Predictions of a model fitted to DFT for known or invented materials.

1. TiV/HfO2 interface: ML-DFT-r2SCAN (remark: a learned potential made the glass) unrelaxed work of separation 4.0 J m-2